Wherever a method is named below, the value is a machine-learned estimate of what it would give, not a calculation or measurement. Some random noise has been added.

The value we adopt for the estimated HSE06 binding energy of an adsorbed O atom immediately neighbouring the Ni_Te substitutional defect in monolayer MoTe2 (remark: all defects neutral) is 2.4 eV.
With the estimated HSE06 functional, the complex binding energy (sum of the two neutral formation energies minus that of the neutral pair) for a pair of adjacent defects in α-quartz SiO2 comprising an extra Sc atom between lattice sites and Bi on the O sublattice works out to 3.5 eV.
If you need the pair binding energy (neutral charge states, negative if unbound) for an extra Sc atom on the monolayer and the Pt_Mo substitutional defect side by side in monolayer MoSe2, estimated HSE06 gives about 3.0 eV.
The defect-pair binding energy obtained with estimated HSE06 for an extra Hf atom between lattice sites next to an extra Au atom between lattice sites in BAs (F-43m) (remark: all defects neutral) is 1.8 eV.
For the pair binding energy (neutral charge states, negative if unbound) of the 1NN complex of a vacant Be site with the F-on-O substitution in BeO, estimated HSE06 yields 7.01 eV.
Note on a single Bi atom replacing N paired with B occupying one Ga site at nearest-neighbour distance in wurtzite GaN: binding energy (cost of moving the two defects far apart, all species neutral) with estimated HSE06 is 1.9 eV.
Next is one In atom in place of a host B atom adjacent to Ag at an interstitial site in bulk hexagonal BN, where estimated HSE06 puts the association energy (energy released on pairing, with all species neutral) at 2.1 eV.
